These calculated values have been blurred a little, so none is exact

* wurtzite GaN (P63mc), C on N's site next to interstitial F: approximate HSE06 hybrid DFT (remark: C_N–F_i(+1) can rearrange into a lower defect; the host may rearrange around C_N–F_i(+1); C_N–F_i can rearrange into a lower defect; F_i can rearrange into a lower defect) binding energy (positive if they attract) (C_N(0) + F_i(+1) → C_N–F_i(+1)) 1.81 eV
* ordered Hf$_{0.5}$Zr$_{0.5}$O$_2$ (Pc), Y–La defect pair (Y$_{\mathrm{Hf}}$–La$_{\mathrm{Zr}}$), alloy in an ordered configuration: approximate HSE06 hybrid DFT (remark: the host may rearrange around La_Zr–Y_Hf(+2); the host may rearrange around La_Zr(+2); the host may rearrange around Y_Hf(+1)) binding energy (positive if they attract) (Fermi level at the host's own trapped hole's level) 1.21 eV
* monoclinic HfO2 (P21/c), La on Hf's site next to N on O's site: approximate HSE06 hybrid DFT (remark: La_Hf–N_O(0) has rearranged away from the named sites; the host may rearrange around La_Hf–N_O(0)) binding energy (positive if they attract) (La_Hf(-1) + N_O(+1) → La_Hf–N_O(0)) 0.54 eV
* 4H-SiC (P63mc), vanadium (V, which isn't a vacancy) on Si's site next to interstitial F: approximate HSE06 hybrid DFT binding energy (positive if they attract) (vanadium_Si(-1) + F_i(-1) → vanadium_Si–F_i(-2)) 0.61 eV
* zinc-blende GaAs (F$\bar{4}$3m), N–In defect pair (N$_{\mathrm{As}}$–In$_{\mathrm{Ga}}$): approximate HSE06 hybrid DFT binding energy (positive if they attract) (Fermi level at the valence band's top) 0.38 eV